YAuSe₂ (Ama2, no. 40), yttrium-site vacancy by ML-HSE (remark: further charges may be stable) → acceptor level (1-/0) above Ev 0.13 eV
Li₃Ce₂PuS₆ (C2/m, no. 12), yttrium incorporated on the plutonium sublattice by ML-HSE (remark: further charges may be stable) → acceptor level (1-/0) above Ev 1.84 eV
Mg8Mn2TeP2S13 (I4/mmm), P vacancy by ML-r2SCAN+rVV10 with HSE06 band edges (remark: further charges may be stable) → acceptor level (1-/0) above Ev 0.81 eV
BaSO4 (Pnma), N on O's site by ML-r2SCAN with HSE06 band edges (remark: further charges may be stable) → acceptor level (1-/0) above Ev 2.81 eV
KIn₃Se₄ (I422, no. 97), sodium incorporated on the potassium sublattice by ML-HSE (remark: further charges may be stable) → acceptor level (1-/0) above Ev 1.73 eV
ordered Cd₀.₂Zn₀.₈Te₀.₈S₀.₂ (Imm2, no. 44), nitrogen incorporated on the sulfur sublattice by ML-r2SCAN+rVV10 with HSE06 band edges (remark: further charges may be stable) → acceptor level (1-/0) above Ev 0.02 eV
AuOF (R-3, no. 148), sulfur incorporated on the fluorine sublattice by ML-r2SCAN with HSE06 band edges (remark: further charges may be stable) → acceptor level (1-/0) above Ev 2.94 eV
LiBeN (P2₁/c, no. 14), germanium incorporated on the nitrogen sublattice by ML-r2SCAN with HSE06 band edges (remark: further charges may be stable) → acceptor level (1-/0) above Ev 2.50 eV